A fitted model's guesses.

Formula, Space group, Theory, Predicted E_g [eV]
RbVO2N4, #15, ML-DFT-HSE06, 2.6